Estimated by a model fitted to DFT

Formula, Space group, System, Theory, Remark, Result
"In0.5Ga0.5As, with In and Ga in alternate (001) planes (the real alloy is mostly random)", -, single Li atom replacing In in the first coordination shell of Zn at a site normally held by Ga, ML-HSE06, shallow levels aren't counted, transition level for -2/-3 relative to the VBM 0.62 eV
HfO2, Pca21, vacancy on the O sublattice and N at a site normally held by O on neighbouring sites, estimated HSE06, shallow levels aren't counted, transition level for +7/+5 relative to the VBM 0.78 eV
zinc-blende GaAs, -, Be_Ga-P_Ga complex, ML-estimated HSE06, shallow levels aren't counted, "+1/0 level, VBM-referenced 1.07 eV"
4H-SiC, P63mc, nearest-neighbor pair of interstitial manganese and chlorine substituting for carbon, ML-HSE06, shallow levels aren't counted, +2/+1 charge-state transition energy above the VBM 2.14 eV
fluorite CeO2, -, nearest-neighbor pair of a hydrogen atom at an interstitial site and a vacant oxygen site, ML-estimated HSE06, shallow levels aren't counted, (+3/+1) level measured from the valence band maximum 2.19 eV
cubic Sc2O3, Ia-3, Se on O's site next to Se on O's site, estimated HSE06, shallow levels aren't counted, energy of the -1/-2 transition above the valence band top 5.59 eV
monoclinic ZrO2, P21/c, nearest-neighbour configuration of a single F interstitial and a single O vacancy, estimated HSE06, shallow levels aren't counted, transition level for 0/-1 relative to the VBM 4.38 eV
cubic diamond (C), -, Ag on C's site next to a vacancy of C, estimated HSE06, shallow levels aren't counted, position of the -1/-2 level above the VBM 3.33 eV
bixbyite Y2O3, -, Ag on Y's site next to La on Y's site, ML-HSE06, shallow levels aren't counted, -1/-2 thermodynamic level (from VBM) 1.83 eV
theta-Al2O3, -, one Ni atom in place of a host Al atom paired with N at an interstitial site at nearest-neighbour distance, ML-estimated HSE06, shallow levels aren't counted, transition level above valence band (+2/+1) 0.42 eV
BN, F-43m, Mg on B's site next to Sc on B's site, ML-HSE06, shallow levels aren't counted, +1/0 level relative to the VBM 0.45 eV
beta-Ga2O3, C2/m, F on the O site paired with Mo in place of one Ga atom, ML-HSE06, shallow levels aren't counted, position of the +2/+1 level above the VBM 2.58 eV